{"compound": "KBaYSi2O7", "space_group": "P21/c", "system": "N on O's site, in the growth that favours it most", "method": "ML-r2SCAN with HSE06 band edges", "remark": "further charges may be stable", "ΔH_f (E_F = E_VBM + E_g/2) [eV]": 1.31}
{"compound": "Fe34C62H4 glass (2.944 g/cc)", "method": "ML-r2SCAN+rVV10", "remark": "a learned potential made the glass", "Young's modulus of elasticity [GPa]": 422}